At the ML-r2SCAN+U level, trigonal LaNiOsO$_6$ in No. 149 shows a m$_h$* of 6.3 mₑ. According to ML-r²SCAN, SiO$_2$/HfO$_2$ (amorphous, oxide dipole layer with Nd/In = 75/25) (remark: a learned potential made the glass; this method failed a lab check; the HfO2 is largely crystalline) has a change in threshold voltage of -0.490 V. At the ML-HSE06 on a learned potential's paths level, migration of the K interstitial in tetragonal KMg$_2$BiSe$_4$ in No. 121 (ion charge: 1, path: the easiest) shows an E$_{mig}$ of 0.22 eV. At the ML-r²SCAN level, amorphous SiO2/HfO2 with an oxide layer of 75% Ra and 25% Al (remark: a learned potential made the glass; this method failed a lab check; the HfO2 is largely crystalline) shows a change in threshold voltage of -0.882 V. At the ML-r²SCAN level, a neutral Zn vacancy in Ca4Pd2Zn3 in C2/m (Zn-rich) shows a defect formation enthalpy ΔH$_f$ of 0.90 eV. According to ML-r2SCAN with HSE06 band edges, ErPt3 on AlN(0001) (remark: this method failed a lab check; 4f levels left out) has an electron Schottky barrier of 2.90 eV. According to ML-r2SCAN+rVV10, the Os (0001)/TiS$_3$ monolayer junction has an unrelaxed work of separation W$_{sep}$ of 2.99 J/m2. At the ML-r²SCAN level, hexagonal Ag$_3$Mn$_3$Al in No. 176 shows a shear modulus of 38.3 GPa. According to ML-r2SCAN+rVV10, monoclinic ordered SnTe$_{0.5}$S$_{0.5}$ in No. 11 has a m$_h$* of 0.253 mₑ. According to ML-r2SCAN+rVV10 with HSE06 band edges, the ZrSiSe/SnSe$_2$ monolayer junction (remark: this method failed a lab check) has an electron Schottky barrier of 0.21 eV. According to ML-RPBE, SbSiTe4(10-11) surface in P3 has a DFT-RPBE adsorption energy E$_{ads}$ of H of 0.22 eV. According to ML-r2SCAN+rVV10 with HSE06 band edges, Ir on Cd's site in Cd2ZnTe2Se in Cmc21 (remark: further charges may be stable) has a (0/+) level relative to the valence band maximum of 0.41 eV. According to ML-r²SCAN, monoclinic BiBSe$_3$O$_9$ in No. 14 has an E$_f$ of -1.21 eV atom⁻¹. At the ML-r²SCAN level, Zr3Ga on amorphous Al2O3 (remark: a learned potential made the glass) shows an unrelaxed work of separation of 2.70 J/m2. According to ML-r²SCAN, the (102) face of orthorhombic BaSiSe$_3$ in No. 62 has an E$_{vac}$ − E$_{VBM}$ of 5.02 eV. At the ML-r²SCAN level, monoclinic ordered Ta$_{0.25}$Nb$_{0.75}$Te$_2$ in No. 10 shows an E$_f$ of -0.48 eV atom⁻¹. According to ML-r2SCAN+rVV10, the (001) face of orthorhombic NdRhIn$_2$ in No. 63 has a vacuum work function of 4.12 eV. According to ML-r²SCAN, the (501) face of orthorhombic Ba$_2$Ra$_3$Ta$_4$TiO$_{21}$ in No. 21 has a surface energy σ of 0.71 J/m2. According to ML-r2SCAN+rVV10, amorphous Fe61Ti39 oxynitride with 50% N (remark: a learned potential made the glass) has a mass per unit volume of 4.90 g/cm3. At the ML-r2SCAN with hybrid band edges level, amorphous Hf0.6Al0.4O1.8 on monolayer MoS2 (remark: a learned potential made the glass; this method failed a lab check) shows an electron injection barrier of 2.39 eV. At the ML-r2SCAN with HSE06 band edges level, $\mathrm{Br_{O}}$ in triclinic CaSi$_2$O$_5$ (defect formation energy minimized over growth conditions) (remark: further charges may be stable) shows a formation energy ΔE$_f$ with the Fermi level at the center of the bandgap of 2.98 eV. At the ML-r2SCAN+rVV10 level, amorphous SiO$_2$-Al$_2$O$_3$-Nb$_2$O$_5$ (molar ratio 78:12.8:9.1) (remark: a learned potential made the glass) shows an E$_{form}$ of -2.97 eV atom⁻¹. At the ML-HSE06+D3 level, trigonal BiCu$_2$SbS$_4$ in No. 150 shows an E$_f$ of -0.32 eV atom⁻¹. According to ML-r2SCAN+rVV10, a dilute Mn dopant in rhombohedral bismuth (Bi) in No. 166 has an impurity solution energy relative to its pure element of 1.04 eV. At the ML-r²SCAN level, $\mathrm{V_{O}}$ (q = 0) in rhombohedral Bi$_3$Cd$_5$O$_{12}$ in No. 148 (in the oxygen-rich limit) shows a defect formation enthalpy ΔH$_f$ of 0.60 eV. According to ML-r2SCAN+rVV10, NaLiHgSe2 in C2/m has a m$_h$* of 0.79 mₑ. At the ML-r²SCAN level, $\mathrm{V_{Zn}}$ (q = 0) in orthorhombic Cs$_2$Bi$_2$ZnS$_5$ in No. 62 (in the zinc-rich limit) shows a defect formation enthalpy ΔH$_f$ of 3.42 eV. At the ML-r2SCAN with HSE06 band edges level, the Y$_3$Si$_5$/3C-SiC (100) interface (remark: this method failed a lab check) shows an electron Schottky barrier of 0.22 eV. At the ML-r²SCAN level, the (011) face of monoclinic FeNbSe$_3$ in No. 11 shows a vacuum work function of 5.21 eV. At the ML-r2SCAN+rVV10 with HSE06 band edges level, the Zn (0001)/ZrNCl monolayer junction (remark: this method failed a lab check) shows an electron Schottky barrier of 0.20 eV. According to ML-PBEsol + SOC, tetragonal Ru$_7$Si$_8$ in No. 139 has a resistivity ρ at 300 K of 17.3 micro-ohm cm. At the ML-HSE06 + SOC level, orthorhombic Ag$_2$CdSnS$_2$O$_2$ in No. 42 shows a conduction-band effective mass of 0.177 mₑ.